Machine-learning estimates, not calculations

{"formula": "Pm-3m ZrRu(111) on I4/mcm Co2B(211)", "xc": "ML-predicted r2SCAN+rVV10", "work of separation [J/m²]": 4.29}
{"formula": "Pm-3m LaSn3(100) on P4/nmm ZrSiS(001)", "xc": "ML-predicted r2SCAN+rVV10", "work of separation [J/m²]": 1.07}